crystal, symmetry, theory, remark, result
Ca3As5(110), Cmcm, ML-DFT (r2SCAN), -, electron work function 3.68 eV
BaLaZnGa3Pt4, Cmm2, ML-DFT (r2SCAN), -, Drude plasma energy ħΩ_p 3.79 eV
Y2NiIn8(102), P4/mmm, ML-DFT (r2SCAN), -, electron work function 4.02 eV
Zn (0001)/Pd2Si (11−21) stack, -, ML-r2SCAN+rVV10, this method failed a lab check, work of separation 1.98 J/m2